Output of a DFT surrogate for real and hypothetical materials (not first-principles results)

monoclinic Sr5TiSi6 in C2/m, monoclinic | ML-r²SCAN | ε2 at 1.5 eV excluding the intraband (Drude) term: 12.1
LaZn3 in Pmmn | ML-r²SCAN | plasmonic quality factor −ε1/ε2 at 633 nm: 0.22
cubic Rb2ZnMgF6 in Fm-3m, cubic | ML-r²SCAN | r²SCAN bandgap excluding SOC: 6.53 eV
tetragonal La2Zn7Al in P-4m2, tetragonal | ML-r²SCAN | reflectance at 650 nm: 55.7 %
orthorhombic La2MgGe3 in Pnma, orthorhombic | ML-r²SCAN | V/N: 25.0 Å3/atom
triclinic BeGa2Mo7Rh4O30 in P-1, triclinic | ML-r²SCAN+U | Curie–Weiss θ: 2 K
orthorhombic Y3Ru3Ga8 in Immm, orthorhombic | ML-r²SCAN | plasmonic quality factor −ε1/ε2 at 633 nm: 0.03
Zn(0001) deposited on K-terminated KMgF3(001) (cubic perovskite type) | ML-r²SCAN+rVV10 (remark: this method failed a lab check) | metal–substrate work of adhesion Wa (not exceeding 2σ_metal): 0.307 J m⁻²